A fitted model's guesses for possibly hypothetical materials.

We ran ML-r2SCAN+rVV10 shifted to the HSE06 gap on triclinic BeSn3Te2S2 (space group P-1, no. 2) and found that its long-wavelength Δn is 0.65.